Rough figures, taken from calculations and perturbed at random

Q: What does approximate HSE06 give for the Al_Zr-N_O pair in monoclinic ZrO2 (remark: the host may rearrange around Al_Zr–N_O(0))?
A: The binding energy for all-neutral constituents is 2.01 eV.

Task: estimate the approximate HSE06 result for a complex of Y at a La site and a V_O vacancy in hexagonal La2O3.
Answer: fixed-charge binding energy (q = 0) 0.18 eV

Q: What does approximate HSE06 give for a nearest-neighbor pair of substitutional La on the Hf sublattice and In on the Hf site in monoclinic HfO2 in P21/c (remark: the host may rearrange around In_Hf–La_Hf(0))?
A: The neutral complex dissociation energy is 1.02 eV.

Task: estimate the approximate HSE06 result for Zn on Si's site next to interstitial Cu in diamond cubic Si.
Answer: fixed-charge binding energy for Zn_Si(0) + Cu_i(+1) → Zn_Si–Cu_i(+1) 1.1 eV

Task: estimate the approximate HSE06 result for the N_C-Ti_Si complex in 4H-SiC.
Answer: charge-neutral pair binding energy 1.54 eV

Task: estimate the approximate HSE06 result for F on O's site next to F on O's site in C-type Y2O3.
Answer: reaction energy gain for F_O(-1) + F_O(-1) → F_O–F_O(-2) -0.48 eV

Q: What does approximate HSE06 give for a single P atom replacing C as a nearest neighbour of the Sn-on-C substitution in C in Fd-3m (remark: P_C–Sn_C(-1) may not be converged)?
A: The binding energy (positive if they attract) (P_C(0) + Sn_C(0) + e⁻ → P_C–Sn_C(-1)) is -1.09 eV.

Task: estimate the approximate HSE06 result for a complex of N at an O site and a H_i interstitial in cubic Sc2O3 (remark: N_O–H_i(+5) may not be converged).
Answer: binding energy (positive if they attract) (N_O(+4) + H_i(+1) → N_O–H_i(+5)) -1.05 eV